Machine-learning estimates, not calculations

{"formula": "rhombohedral LaAlO3", "case": "nearest-neighbor pair of a Be atom at an interstitial site and substitutional N on the O sublattice", "xc": "ML-HSE06", "remark": "shallow levels aren't counted", "E(+3/+2) − E_VBM [eV]": 0.96}
{"formula": "Hf0.5Zr0.5O2 in hafnia's polar orthorhombic form, with Hf and Zr in alternate (001) planes", "case": "Ba_Zr substitution paired with fluorine replacing an oxygen atom", "xc": "ML-estimated HSE06", "pair binding energy (Ba_Zr(-2) + F_O(-1) → Ba_Zr–F_O(-3)) [eV]": 0.74}
{"formula": "3C-SiC", "sg": "F-43m", "case": "single Zn atom replacing C in the first coordination shell of substitutional O on the C site", "xc": "ML-HSE06", "equilibrium binding energy at the conduction band's bottom [eV]": 2.01}
{"formula": "α-quartz SiO2", "case": "Se on O's site next to Sr on Si's site", "xc": "ML-HSE06", "remark": "shallow levels aren't counted", "transition level for -1/-2 relative to the VBM [eV]": 4.81}
{"formula": "AlAs", "case": "C(As) diffusing via V(As) with charge -2, zinc-blende", "xc": "estimated r2SCAN", "long-range migration barrier [eV]": 2.56}
{"formula": "orthorhombic Si2N2O", "case": "complex of O replacing a N atom and a Fe_i interstitial", "xc": "estimated HSE06", "binding energy in the neutral charge state [eV]": 1.29}
{"formula": "Si", "sg": "Fd-3m", "case": "Li_Si bound to a nearest-neighbour Si vacancy, q = 0, diamond-cubic", "xc": "estimated HSE06", "migration barrier [eV]": 1.58}
{"formula": "InGaZnO4", "sg": "P2/m", "case": "Sn on Ga's site next to interstitial H, an ordered alloy", "xc": "ML-estimated HSE06", "E_B (neutral) [eV]": -0.36}
{"formula": "o-HfO2", "sg": "Pca21", "case": "complex of Cd in place of one Hf atom and Ti in place of one Hf atom", "xc": "estimated HSE06", "remark": "shallow levels aren't counted", "transition level above valence band (-2/-3) [eV]": 4.16}
{"formula": "antiferrodistortive SrTiO3", "case": "nearest-neighbour configuration of Li occupying one Ti site and the La_Sr substitutional defect", "xc": "estimated HSE06", "energy lowering upon pairing, La_Sr(+1) + Li_Ti(-3) → La_Sr–Li_Ti(-2) [eV]": 0.03}
{"formula": "zinc-blende ZnS", "sg": "F-43m", "case": "interstitial Cl as a nearest neighbour of La at a site normally held by Zn", "xc": "ML-predicted HSE06", "remark": "shallow levels aren't counted", "E_C − ε(+2/+1) [eV]": 2.73}
{"formula": "beta-Si3N4", "sg": "P63/m", "case": "Mg substituting for Si and an extra Na atom between lattice sites on neighbouring sites", "xc": "estimated HSE06", "remark": "shallow levels aren't counted", "ε(0/-1) − E_V [eV]": 0.83}